Approximate values from a learned model for possibly hypothetical materials (not simulated directly)

With ML-r2SCAN, we obtain for CaCu(AsO4)F [No. 15] (for T = 300 K) a median speed of heat-carrying phonons of 2.5 km s⁻¹.
With ML-r2SCAN, we obtain for Mg2GaSbO6 [No. 146] (for T = 300 K) a median speed of heat-carrying phonons of 4.2 km s⁻¹.
Calculations on MgBi3O6 [R3] (at 300 K) with ML-r2SCAN+U yield a median speed of heat-carrying phonons of 2.0 km s⁻¹.
Calculations on BaTi3O4F6 [No. 225] (for T = 300 K) with ML-r2SCAN yield a median speed of heat-carrying phonons of 2.9 km s⁻¹.
Calculations on Ca22P7SeI7N4 [No. 166] (for T = 300 K) with ML-r2SCAN+rVV10 yield a median speed of heat-carrying phonons of 2.5 km s⁻¹.
Calculations on CdBeSn2Sb4 [No. 82] (for T = 300 K) with ML-r2SCAN+rVV10 yield a median speed of heat-carrying phonons of 1.9 km s⁻¹.
Calculations on AgLaSnS4 [No. 74] (for T = 300 K) with ML-r2SCAN yield a median speed of heat-carrying phonons of 1.8 km s⁻¹.
With ML-r2SCAN+U, we obtain for AgYS2 [No. 13] (for T = 300 K) a median speed of heat-carrying phonons of 2.0 km s⁻¹.
Calculations on PbIn2S4 [Cccm] (at 300 K) with ML-r2SCAN yield a median speed of heat-carrying phonons of 1.6 km s⁻¹.
Calculations on BaLaAgTe2Se [Cmcm] (at 300 K) with ML-r2SCAN+rVV10 yield a median speed of heat-carrying phonons of 1.6 km s⁻¹.
With ML-r2SCAN+rVV10, we obtain for LiCdS [R-3m] (at 300 K) a median speed of heat-carrying phonons of 2.1 km s⁻¹.
Calculations on K2SnCl4 [No. 55] (for T = 300 K) with ML-r2SCAN+U yield a median speed of heat-carrying phonons of 1.7 km s⁻¹.
Calculations on KZnAuSe2 [No. 67] (for T = 300 K) with ML-r2SCAN+rVV10 yield a median speed of heat-carrying phonons of 1.3 km s⁻¹.
With ML-r2SCAN, we obtain for Ba3CaPtO6 [No. 167] (for T = 300 K) a median speed of heat-carrying phonons of 2.5 km s⁻¹.
With ML-r2SCAN, we obtain for CsRbGa3 [No. 4] (for T = 300 K) a median speed of heat-carrying phonons of 1.4 km s⁻¹.
Calculations on LaSBr [Pmmn] (at 300 K) with ML-r2SCAN+rVV10 yield a median speed of heat-carrying phonons of 1.8 km s⁻¹.
With ML-r2SCAN+rVV10, we obtain for Mg6Te5S [No. 31] (for T = 300 K) a median speed of heat-carrying phonons of 1.8 km s⁻¹.
Calculations on Mg2WO5 [P213] (at 300 K) with ML-r2SCAN yield a median speed of heat-carrying phonons of 2.8 km s⁻¹.
With ML-r2SCAN, we obtain for MgBeTe2 [No. 10] (for T = 300 K) a median speed of heat-carrying phonons of 1.9 km s⁻¹.
Calculations on HgTeS3 [No. 2] (for T = 300 K) with ML-r2SCAN+rVV10 yield a median speed of heat-carrying phonons of 1.3 km s⁻¹.
With ML-r2SCAN, we obtain for Na3MoO4Cl [P4/nmm] (at 300 K) a median speed of heat-carrying phonons of 2.4 km s⁻¹.
Calculations on Pb5GeTe6 [C2/m] (at 300 K) with ML-r2SCAN+rVV10 yield a median speed of heat-carrying phonons of 1.4 km s⁻¹.
With ML-r2SCAN+rVV10, we obtain for GaPoBr [No. 58] (for T = 300 K) a median speed of heat-carrying phonons of 1.3 km s⁻¹.
Calculations on RbMgVCl6 [No. 5] (for T = 300 K) with ML-r2SCAN+U+rVV10 yield a median speed of heat-carrying phonons of 1.9 km s⁻¹.
With ML-r2SCAN, we obtain for Gd2Ta2MoPtO12 [Pm] (at 300 K) a median speed of heat-carrying phonons of 2.4 km s⁻¹.
With ML-r2SCAN, we obtain for BaLaAlHfO6 [No. 146] (for T = 300 K) a median speed of heat-carrying phonons of 2.9 km s⁻¹.
With ML-r2SCAN+U, we obtain for Sc2V4O9 [C2/c] (at 300 K) a median speed of heat-carrying phonons of 4.1 km s⁻¹.
Calculations on La6CuGe2S14 [No. 143] (for T = 300 K) with ML-r2SCAN yield a median speed of heat-carrying phonons of 2.4 km s⁻¹.
With ML-r2SCAN+U, we obtain for Ho2Co(SO4)2(WO3)2 [No. 2] (for T = 300 K) a median speed of heat-carrying phonons of 2.3 km s⁻¹.
Calculations on Ge3W(VO4)6 [No. 146] (for T = 300 K) with ML-r2SCAN yield a median speed of heat-carrying phonons of 2.4 km s⁻¹.
With ML-r2SCAN+rVV10, we obtain for Ba2SnS3F2 [No. 62] (for T = 300 K) a median speed of heat-carrying phonons of 2.1 km s⁻¹.
With ML-r2SCAN, we obtain for Hg2RuBr6 [No. 136] (for T = 300 K) a median speed of heat-carrying phonons of 1.17 km s⁻¹.